crystal & space group & theory & electronic contribution to the dielectric constant from r2SCAN \\
\hline
lanthanum erbium telluride LaErTe$_3$ & #62 & ML-r2SCAN & 10.1 \\